Estimates, from a fitted model

compound | ML-estimated zero-frequency dielectric constant
Nb₂Mg₄S₉ | 15.5
InRe₀.₈W₁.₂O₆ [P4₂/mnm] | 26.0
MgZrNb2S8 | 35.9
FeHfF6 [P-1] | 5.7
SbO₂F | 12.1
SrCaTa2O7 | 41.4
EuDy₃CoO₇ | 17.9
Mg₀.₉₈Al₀.₀₂O | 10.0